Task: estimate the ML-r2SCAN+rVV10 result for 1L-PdS₂ in contact with NbC (100).
Answer: work of separation without relaxation 1.0 J/m^2

Q: What does ML-r2SCAN+rVV10 give for 1L-BiOI in contact with RuAl (110)?
A: The work of separation without relaxation is 0.7 J/m^2.

Q: What does ML-r2SCAN+rVV10 give for 1L-α-In₂Se₃ (tetrahedral In down) in contact with Ag (110)?
A: The work of separation without relaxation is 0.6 J/m^2.

Q: What does ML-r2SCAN+rVV10 give for 1L-WSi₂N₄ in contact with NiSi₂ (110)?
A: The work of separation without relaxation is 0.3 J/m^2.

Task: estimate the ML-r2SCAN+rVV10 result for 1L-WSe₂ in contact with Ni (111).
Answer: work of separation without relaxation 1.1 J/m^2

Task: estimate the ML-r2SCAN+rVV10 result for 1L-PtSe₂ in contact with Ru (0001).
Answer: work of separation without relaxation 1.9 J/m^2

Task: estimate the ML-r2SCAN+rVV10 result for 1L-PtSe₂ in contact with PdBi₂.
Answer: work of separation without relaxation 0.4 J/m^2

Q: What does ML-r2SCAN+rVV10 give for 1L-ZrNCl in contact with As (011̄2)?
A: The work of separation without relaxation is 0.3 J/m^2.

Task: estimate the ML-r2SCAN+rVV10 result for monolayer GaTe on TaSe2.
Answer: work of separation without relaxation 0.3 J/m^2

Task: estimate the ML-r2SCAN+rVV10 result for monolayer SnSe on Nb2CS2.
Answer: work of separation without relaxation 0.4 J/m^2

Task: estimate the ML-r2SCAN+rVV10 result for 1L-HfS₂ in contact with Mg (101̄0).
Answer: work of separation without relaxation 0.8 J/m^2

Task: estimate the ML-r2SCAN+rVV10 result for monolayer GaSe on W(100).
Answer: work of separation without relaxation 4.6 J/m^2

Q: What does ML-r2SCAN+rVV10 give for 1L-α-In₂Se₃ (octahedral In down) in contact with Pd (110)?
A: The work of separation without relaxation is 1.8 J/m^2.

Task: estimate the ML-r2SCAN+rVV10 result for monolayer BiOCl on Sb(01-12).
Answer: work of separation without relaxation 0.3 J/m^2

Q: What does ML-r2SCAN+rVV10 give for 1L-SnSe₂ in contact with TiN (100)?
A: The work of separation without relaxation is 1.2 J/m^2.

Task: estimate the ML-r2SCAN+rVV10 result for 1L-GeS in contact with Al (111).
Answer: work of separation without relaxation 0.6 J/m^2

Q: What does ML-r2SCAN+rVV10 give for monolayer BiOI on V(110)?
A: The work of separation without relaxation is 1.0 J/m^2.

Task: estimate the ML-r2SCAN+rVV10 result for 1L-HfS₂ in contact with Nb (100).
Answer: work of separation without relaxation 3.0 J/m^2

Task: estimate the ML-r2SCAN+rVV10 result for 1L-BiOI in contact with VTe₂.
Answer: work of separation without relaxation 0.2 J/m^2

Task: estimate the ML-r2SCAN+rVV10 result for 1L-BiOI in contact with CuZn (110).
Answer: work of separation without relaxation 0.3 J/m^2

Q: What does ML-r2SCAN+rVV10 give for 1L-HfSe₂ in contact with Cu (111)?
A: The work of separation without relaxation is 0.9 J/m^2.

Q: What does ML-r2SCAN+rVV10 give for monolayer SnO on TaN(100)?
A: The work of separation without relaxation is 1.6 J/m^2.

Q: What does ML-r2SCAN+rVV10 give for 1L-MoSi₂N₄ in contact with Re (101̄0)?
A: The work of separation without relaxation is 0.5 J/m^2.

Q: What does ML-r2SCAN+rVV10 give for 1L-WS₂ in contact with VS₂?
A: The work of separation without relaxation is 0.3 J/m^2.

Task: estimate the ML-r2SCAN+rVV10 result for monolayer WS2 on Ti2CCl2.
Answer: work of separation without relaxation 0.3 J/m^2

Task: estimate the ML-r2SCAN+rVV10 result for monolayer α-In2Se3 (octahedral In down) on Mg(10-10).
Answer: work of separation without relaxation 2.4 J/m^2

Q: What does ML-r2SCAN+rVV10 give for 1L-PtTe₂ in contact with PdBi₂?
A: The work of separation without relaxation is 0.5 J/m^2.

Q: What does ML-r2SCAN+rVV10 give for monolayer antimonene on TaN(100)?
A: The work of separation without relaxation is 2.3 J/m^2.

Task: estimate the ML-r2SCAN+rVV10 result for 1L-MoSSe (Se side down) in contact with Sb (011̄2).
Answer: work of separation without relaxation 0.4 J/m^2

Task: estimate the ML-r2SCAN+rVV10 result for monolayer ZrNCl on Fe(110).
Answer: work of separation without relaxation 0.4 J/m^2

Q: What does ML-r2SCAN+rVV10 give for 1L-SnS₂ in contact with Au (111)?
A: The work of separation without relaxation is 0.6 J/m^2.

Task: estimate the ML-r2SCAN+rVV10 result for monolayer arsenene on CoSi2(110).
Answer: work of separation without relaxation 1.3 J/m^2